| Compound | Symmetry | Functional | Phonon free energy Fph(100 K) [meV atom⁻¹] |
|---|---|---|---|
| CdAl2S4 | I-4 | ML-r²SCAN+rVV10 | 44.7 |